BaSrNb3Zn4In (#187)
functional: ML-r²SCAN
cohesive energy Ec: 3.2 eV atom⁻¹